Surrogate-model predictions

zinc-blende ZnS [F-43m], complex of Mo occupying one Zn site and a single Ge atom replacing Zn at nearest-neighbour separation
functional: ML-estimated HSE06
binding energy of the pair in charge state +1: 0.31 eV

germanium, interstitial Li atom next to Hf on the Ge sublattice
functional: estimated HSE06
equilibrium binding energy at mid-gap: 0.14 eV

antiferrodistortive SrTiO3, single Be interstitial with substitutional Mg on the Ti site as its nearest neighbour
functional: ML-predicted HSE06
energy gain upon Mg_Ti(0) + Be_i(+2) → Mg_Ti–Be_i(+2): 0.18 eV

zinc-blende GaAs [F-43m], complex of Cl at an As site and an extra, interstitial O atom
functional: ML-predicted HSE06
pair binding energy (Cl_As(0) + O_i(0) → Cl_As–O_i(0)): 0.54 eV

polar orthorhombic HfO2, Li_Hf-Fe_i pair
functional: ML-predicted HSE06
energy lowering upon pairing, Li_Hf(0) + Fe_i(+3) → Li_Hf–Fe_i(+3): 2.21 eV

4H-SiC, F substituting for Si and the Sn-on-C substitution on neighbouring sites
functional: ML-predicted HSE06
association energy for F_Si(-2) + Sn_C(0) → F_Si–Sn_C(-2): 3.15 eV

β-Si3N4 [P63/m], Cd on Si's site next to Li on Si's site
functional: ML-HSE06
binding energy with pair and constituents neutral: 1.54 eV

β-Ga2O3 [C2/m], interstitial Cu beside In at a Ga site
functional: ML-predicted HSE06
complex binding energy with E_F at the host's own trapped hole's level: -0.03 eV

α-Al2O3, Sc_Al-Ti_Al complex
functional: estimated HSE06
binding energy for all-neutral constituents: 0.13 eV

α-quartz SiO2, nearest-neighbour configuration of an extra Na atom between lattice sites and a vacancy on the O sublattice
functional: ML-HSE06
binding energy of the complex formed via v_O(0) + Na_i(-1) → v_O–Na_i(-1): 0.97 eV

c-In2O3, complex of Ca at an In site and substitutional N on the O sublattice
functional: ML-predicted HSE06
pair binding energy for a Fermi level at mid-gap: 1.83 eV

rutile SnO2, Re at a site normally held by Sn paired with substitutional Zn on the Sn site at nearest-neighbour distance
functional: ML-estimated HSE06
binding energy for all-neutral constituents: 5.01 eV